| crystal | symmetry | system | functional | remark | (+1/0) level relative to the valence band maximum [eV] |
|---|---|---|---|---|---|
| AgGaSnS₄ | I4̄ | Au_Ga center | ML-HSE06 | further charges may be stable | 0.24 |
| M-type HoTaO₄ | - | Zr_Ho center | ML-HSE06 | further charges may be stable; 4f levels left out | 4.92 |